crystal  space group  theory  result
Cs3Ca2MgCl9  P-3m1  ML-r²SCAN+rVV10  hole mass 2.88 m_0
C16H14CdO7  P-1  ML-r2SCAN meta-GGA  r2SCAN-calculated ε_inf 3.01